Calculated results with some random noise added

| Compound | Symmetry | Case | Method | Result |
|---|---|---|---|---|
| monoclinic HfO2 | - | Cu interstitial beside a Sc_Hf substitution | approximate HSE06 | binding energy for Sc_Hf(-1) + Cu_i(+2) → Sc_Hf–Cu_i(+1) 1 eV |
| 4H-SiC | P63mc | C self-interstitial next to a vanadium substitutional on Si | approximate DFT-HSE06 | (+1/+2) defect level above the top of the valence band 0.9 eV |